Estimated by a model fitted to DFT

Compound, Functional, Remark, Result
cubic YSb(100)/cubic Na₂S(110) stack, ML-predicted r²SCAN+rVV10, this method failed a lab check: work of separation, work of interfacial separation 0.82 J m⁻²
F-43m YNiSb(110) on F-43m ThNiSn(110), ML-predicted r²SCAN+rVV10, -, work of interfacial separation 3.2 J m⁻²
cubic LaRu₂(111)/cubic Li₃Sb(111) stack, ML-predicted r²SCAN+rVV10, this method failed a lab check: work of separation, work of interfacial separation 1.61 J m⁻²
rhombohedral AlF₃(0001)/trigonal AlPO₄(0001) stack, ML-predicted r²SCAN+rVV10, -, work of interfacial separation 2.97 J m⁻²
cubic Yb(111)/hexagonal ZnO(0001)A stack, ML-predicted r²SCAN+rVV10, this method failed a lab check: work of separation, work of interfacial separation 3.31 J m⁻²
tetragonal YSi₂(001)/hexagonal Hf(0001) stack, ML-predicted r²SCAN+rVV10, -, work of interfacial separation 3.88 J m⁻²
P63/mmc Ti3Al(0001) on P63/mmc WS2(0001), ML-predicted r²SCAN+rVV10, this method failed a lab check: work of separation, work of interfacial separation 1.37 J m⁻²
rhombohedral Ni₃C(101̄4)/tetragonal CdSnP₂(110) stack, ML-predicted r²SCAN+rVV10, this method failed a lab check: work of separation, work of interfacial separation 3.13 J m⁻²
Pt(001) on Sr-ended SrHfO3(010) (orthorhombic perovskite structure), ML-predicted r²SCAN+rVV10, this method failed a lab check: a work of adhesion's change between two substrates, work of separation (WoS) 1.5 J m⁻²
R-3c GaF3(01-12) on P41212 TeO2(100), ML-predicted r²SCAN+rVV10, -, work of interfacial separation 0.41 J m⁻²
Fd-3m YPt2(100) on Fd-3m La2Sn2O7(100), ML-predicted r²SCAN+rVV10, this method failed a lab check: work of separation, work of interfacial separation 4.6 J m⁻²
Pd(001) coating on LaGaO₃(010), ML-predicted r²SCAN+rVV10, this method failed a lab check: a work of adhesion's change between two substrates, work of separation (WoS) 2.04 J m⁻²
cubic LaSb(100)/cubic KCl(100) stack, ML-predicted r²SCAN+rVV10, this method failed a lab check: work of separation, work of interfacial separation 0.56 J m⁻²
Ta(110) coating on KBr(001), ML-predicted r²SCAN+rVV10, this method failed a lab check: a work of adhesion's change between two substrates, work of separation (WoS) 0.48 J m⁻²
C15 PrMg₂(111)/fcc Pd(110) stack, ML-predicted r²SCAN+rVV10, -, work of interfacial separation 4.21 J m⁻²
rhombohedral RbLaS₂(0001)/cubic Cs₂PbCl₆(111) stack, ML-predicted r²SCAN+rVV10, -, work of interfacial separation 0.42 J m⁻²
Fm-3m GeTe(100) on F-43m ZnS(110), ML-predicted r²SCAN+rVV10, -, work of interfacial separation 0.28 J m⁻²
P6/mmm YGa2(10-11) on P-3m1 Ge2As2Te5(0001), ML-predicted r²SCAN+rVV10, this method failed a lab check: work of separation, work of interfacial separation 0.84 J m⁻²
Pbam Y4C5(010) on P21/m MoTe2(001), ML-predicted r²SCAN+rVV10, -, work of interfacial separation 1.58 J m⁻²
cubic ZnSe₂(110)/rhombohedral Sr₂NI(101̄4) stack, ML-predicted r²SCAN+rVV10, -, work of interfacial separation 0.82 J m⁻²
β-Ta₂N(0001)/fluorite-type NiSi₂(111) stack, ML-predicted r²SCAN+rVV10, -, work of interfacial separation 4.14 J m⁻²
fcc Pd(100)/C15 NdPt₂(100) stack, ML-predicted r²SCAN+rVV10, -, work of interfacial separation 3.76 J m⁻²
P42/mnm TiO2(100) on P-4m2 AlGaAs2(100) [zincblende (110)], ML-predicted r²SCAN+rVV10, -, work of interfacial separation 0.64 J m⁻²
C15 ZrW₂(110)/cubic PrN(100) stack, ML-predicted r²SCAN+rVV10, this method failed a lab check: work of separation, work of interfacial separation 2.9 J m⁻²
B2 PrMg(100)/tetragonal Zr₃Te(100) stack, ML-predicted r²SCAN+rVV10, -, work of interfacial separation 2.13 J m⁻²
Mg(0001) on Al2O3(100) (β-gallia structure), ML-predicted r²SCAN+rVV10, this method failed a lab check: a work of adhesion's change between two substrates, work of separation (WoS) 0.33 J m⁻²
hexagonal NiSb(101̄0)/fluorite-type PrH₂(111) stack, ML-predicted r²SCAN+rVV10, -, work of interfacial separation 1.42 J m⁻²
Im-3m Li(100) on Pmmn Cu3Sn(001), ML-predicted r²SCAN+rVV10, -, work of interfacial separation 1.78 J m⁻²
α-SnWO₄(010)/orthorhombic InGaN₂(010) [wurtzite (10-10)] stack, ML-predicted r²SCAN+rVV10, -, work of interfacial separation 1.06 J m⁻²
Pm-3m TiRu(110) on Pnma SrCaGe(100), ML-predicted r²SCAN+rVV10, this method failed a lab check: work of separation, work of interfacial separation 1.51 J m⁻²
B2 HoMg(100)/hexagonal TaB₂(0001) stack, ML-predicted r²SCAN+rVV10, -, work of interfacial separation 4.02 J m⁻²
rhombohedral ZnSnF₆(011̄2)/orthorhombic Si₂N₂O(110) stack, ML-predicted r²SCAN+rVV10, -, work of interfacial separation 1.75 J m⁻²